{"formula": "ZnO (0001) contacted by TiB", "xc": "ML-r2SCAN with HSE06 band edges", "remark": "this method failed a lab check", "n-type SBH [eV]": -0.6}
{"formula": "CdSe (000-1) contacted by ZrCu5", "xc": "ML-r2SCAN with HSE06 band edges", "remark": "this method failed a lab check", "n-type SBH [eV]": 0.1}
{"formula": "ReSi on 6H-SiC(0001)", "xc": "ML-r2SCAN with HSE06 band edges", "remark": "this method failed a lab check", "n-type SBH [eV]": 1.0}
{"formula": "β-Ga2O3 (001) contacted by YB12", "xc": "ML-r2SCAN with HSE06 band edges", "remark": "this method failed a lab check", "n-type SBH [eV]": 0.1}
{"formula": "c-BN (001) contacted by RhIn", "xc": "ML-r2SCAN with HSE06 band edges", "remark": "this method failed a lab check", "n-type SBH [eV]": 3.5}
{"formula": "ScIr on β-Ga2O3(100)", "xc": "ML-r2SCAN with HSE06 band edges", "remark": "this method failed a lab check", "n-type SBH [eV]": 0.1}
{"formula": "3C-SiC (001) contacted by Pd2Ge", "xc": "ML-r2SCAN with HSE06 band edges", "remark": "this method failed a lab check", "n-type SBH [eV]": 0.7}
{"formula": "Ga2AsSb (001) contacted by Ir2Si", "xc": "ML-r2SCAN with HSE06 band edges", "remark": "this method failed a lab check", "n-type SBH [eV]": 0.2}
{"formula": "ZnO (000-1) contacted by LaS", "xc": "ML-r2SCAN with HSE06 band edges", "remark": "this method failed a lab check", "n-type SBH [eV]": 0.2}
{"formula": "GaN (000-1) contacted by LaOs2", "xc": "ML-r2SCAN with HSE06 band edges", "remark": "this method failed a lab check", "n-type SBH [eV]": 1.4}
{"formula": "O-terminated diamond (001) contacted by TiIr", "xc": "ML-r2SCAN with HSE06 band edges", "remark": "this method failed a lab check", "n-type SBH [eV]": 3.2}
{"formula": "InAlAs2 (001) contacted by TaPd3", "xc": "ML-r2SCAN with HSE06 band edges", "remark": "this method failed a lab check", "n-type SBH [eV]": 0.6}
{"formula": "Si (110) contacted by NiSb, with Ba segregated at the interface", "xc": "ML-r2SCAN with HSE06 band edges", "remark": "this method failed a lab check", "n-type SBH [eV]": 0.5}
{"formula": "4H-SiC (0001) contacted by ScCo2", "xc": "ML-r2SCAN with HSE06 band edges", "remark": "this method failed a lab check", "n-type SBH [eV]": 1.3}
{"formula": "YZn12 on 6H-SiC(000-1)", "xc": "ML-r2SCAN with HSE06 band edges", "remark": "this method failed a lab check", "n-type SBH [eV]": 2.4}
{"formula": "BeTe (110) contacted by ScIn3", "xc": "ML-r2SCAN with HSE06 band edges", "remark": "this method failed a lab check", "n-type SBH [eV]": 1.6}
{"formula": "GaN (10-10) contacted by CaSi2", "xc": "ML-r2SCAN with HSE06 band edges", "remark": "this method failed a lab check", "n-type SBH [eV]": 0.7}
{"formula": "ZnO (000-1) contacted by TiNi3", "xc": "ML-r2SCAN with HSE06 band edges", "remark": "this method failed a lab check", "n-type SBH [eV]": 0.3}
{"formula": "N-terminated diamond (001) contacted by Zr5Si3", "xc": "ML-r2SCAN with HSE06 band edges", "remark": "this method failed a lab check", "n-type SBH [eV]": 3.4}
{"formula": "Si (111) contacted by Ta2C, with As segregated at the interface", "xc": "ML-r2SCAN with HSE06 band edges", "remark": "this method failed a lab check", "n-type SBH [eV]": 0.3}
{"formula": "RuB2 on 4H-SiC(000-1)", "xc": "ML-r2SCAN with HSE06 band edges", "remark": "this method failed a lab check", "n-type SBH [eV]": 1.2}
{"formula": "CdZnTe2 (001) contacted by ZrW2", "xc": "ML-r2SCAN with HSE06 band edges", "remark": "this method failed a lab check", "n-type SBH [eV]": 0.7}
{"formula": "4H-SiC (0001) contacted by Pt2Si", "xc": "ML-r2SCAN with HSE06 band edges", "remark": "this method failed a lab check", "n-type SBH [eV]": 1.8}
{"formula": "InGaP2 (110) contacted by W2B", "xc": "ML-r2SCAN with HSE06 band edges", "remark": "this method failed a lab check", "n-type SBH [eV]": 0.7}